Surrogate-model predictions

| Compound | Method | Remark | Result |
|---|---|---|---|
| KNiF3 (100) [Pm-3m]/BaTiO3 (100) [Amm2] | ML-estimated r2SCAN+rVV10 | - | ideal work of separation (W_sep) 2 J/m² |
| Co2MnSi (111) [Fm-3m]/Ta (111) [Im-3m] | ML-estimated r2SCAN+rVV10 | - | ideal work of separation (W_sep) 4.91 J/m² |
| ZrB2 (10-11) [P6/mmm]/HfSiO4 (101) [I4_1/amd] | ML-estimated r2SCAN+rVV10 | this method failed a lab check: work of separation | ideal work of separation (W_sep) 1.46 J/m² |
| Pm-3m FeRh(110) on P-3m1 MgO2H2(0001) | ML-estimated r2SCAN+rVV10 | this method failed a lab check: work of separation | ideal work of separation (W_sep) 0.34 J/m² |
| NbN (10-12) [P-6m2]/Pt (111) [Fm-3m] | ML-estimated r2SCAN+rVV10 | - | ideal work of separation (W_sep) 5.19 J/m² |
| TbMg (110) [Pm-3m]/Pd4Se (100) [P-42_1c] | ML-estimated r2SCAN+rVV10 | - | ideal work of separation (W_sep) 3.8 J/m² |
| F-43m InP(110) on I-42d ZnGeAs2(101) | ML-estimated r2SCAN+rVV10 | - | ideal work of separation (W_sep) 0.91 J/m² |
| SnF3 (111) [Fm-3m]/SiC (111)A [F-43m] | ML-estimated r2SCAN+rVV10 | - | ideal work of separation (W_sep) 3.29 J/m² |
| NiAl (110)/SrHfO3 (001) (orthorhombic perovskite type) stack | ML-estimated r2SCAN+rVV10 | this method failed a lab check: a work of adhesion's change between two substrates | separation work 1.45 J/m² |
| RbTmS2 (10-14) [R-3m]/SrBi2O4 (100) [C2/m] | ML-estimated r2SCAN+rVV10 | - | ideal work of separation (W_sep) 0.38 J/m² |
| P-421c Pd4Se(001) on Cmcm HfGe2(010) | ML-estimated r2SCAN+rVV10 | - | ideal work of separation (W_sep) 3.88 J/m² |
| MnSb (10-10) [P6_3/mmc]/BaZnF4 (010) [Cmc2_1] | ML-estimated r2SCAN+rVV10 | this method failed a lab check: work of separation | ideal work of separation (W_sep) 0.4 J/m² |
| Fm-3m Al(111) on P63/mmc Ti(10-11) | ML-estimated r2SCAN+rVV10 | - | ideal work of separation (W_sep) 3.5 J/m² |
| I41/amd Mo2N(001) on I4/mcm Zr2Si(001) | ML-estimated r2SCAN+rVV10 | - | ideal work of separation (W_sep) 4.12 J/m² |
| AuSn (0001) [P6_3/mmc]/Ga2O3 (0001) [R-3c] | ML-estimated r2SCAN+rVV10 | this method failed a lab check: work of separation | ideal work of separation (W_sep) 1.05 J/m² |
| ScPt (110) [Pm-3m]/CdP2 (100) [Pna2_1] | ML-estimated r2SCAN+rVV10 | this method failed a lab check: work of separation | ideal work of separation (W_sep) 1.43 J/m² |
| NdCd (111) [Pm-3m]/MoO2 (101) [P4_2/mnm] | ML-estimated r2SCAN+rVV10 | - | ideal work of separation (W_sep) 3.26 J/m² |
| P6/mmm BaAg5(0001) on Fm-3m Co2MnSi(111) | ML-estimated r2SCAN+rVV10 | - | ideal work of separation (W_sep) 2.52 J/m² |
| Re (0001)/YB6 (111) (calcium hexaboride type) stack | ML-estimated r2SCAN+rVV10 | this method has passed no lab check, and failed one on pairs that react | separation work 3.39 J/m² |
| PdGe (111) [Pnma]/Ho (10-11) [P6_3/mmc] | ML-estimated r2SCAN+rVV10 | - | ideal work of separation (W_sep) 3.6 J/m² |
| Cu(001) on N-ended Ti3AlN(001) (antiperovskite structure) | ML-estimated r2SCAN+rVV10 | this method has passed no lab check, and failed one on pairs that react | separation work 2.62 J/m² |
| P-31m Ta2N(10-10) on Pm-3m MgPd(110) | ML-estimated r2SCAN+rVV10 | - | ideal work of separation (W_sep) 2.8 J/m² |
| Pbcn Mo2C(101) on I4/mcm KN3(100) | ML-estimated r2SCAN+rVV10 | this method failed a lab check: work of separation | ideal work of separation (W_sep) 1.12 J/m² |
| ZrN (100) [Fm-3m]/Ir2P (100) [Fm-3m] | ML-estimated r2SCAN+rVV10 | - | ideal work of separation (W_sep) 3.94 J/m² |
| In (001) [I4/mmm]/MnTe (10-10) [P6_3/mmc] | ML-estimated r2SCAN+rVV10 | this method failed a lab check: work of separation | ideal work of separation (W_sep) 0.54 J/m² |
| Ni3Si (111) [Pm-3m]/Li3P (10-10) [P6_3/mmc] | ML-estimated r2SCAN+rVV10 | this method failed a lab check: work of separation | ideal work of separation (W_sep) 1.45 J/m² |
| PrHg (110) [Pm-3m]/Co2FeAl (111) [Fm-3m] | ML-estimated r2SCAN+rVV10 | - | ideal work of separation (W_sep) 3.06 J/m² |
| La2TiO5 (100) [Pnma]/CsAgO (110) [I4/m] | ML-estimated r2SCAN+rVV10 | - | ideal work of separation (W_sep) 0.87 J/m² |
| Pmn21 Ag3PS4(100) on R-3m BaSiF6(11-20) | ML-estimated r2SCAN+rVV10 | - | ideal work of separation (W_sep) 0.24 J/m² |
| Sr2NBr (10-14) [R-3m]/Sr2Sn (001) [Pnma] | ML-estimated r2SCAN+rVV10 | - | ideal work of separation (W_sep) 0.75 J/m² |
| F-43m GaN(110) on P213 RuSi(100) | ML-estimated r2SCAN+rVV10 | - | ideal work of separation (W_sep) 2.03 J/m² |
| NbC (100) [Fm-3m]/Ag2O (100) [Pn-3m] | ML-estimated r2SCAN+rVV10 | this method failed a lab check: work of separation | ideal work of separation (W_sep) 2.48 J/m² |